Machine-learning estimates, not calculations

Crystal  Method  Remark  Work of separation [J/m²]
Pm-3m TmMg(100) on Fm-3m CaO(100)  ML-estimated r2SCAN+rVV10  this method failed a lab check: work of separation  1
orthorhombic ScGe(111) with a bcc W(100) overlayer  ML-estimated r2SCAN+rVV10  -  3.8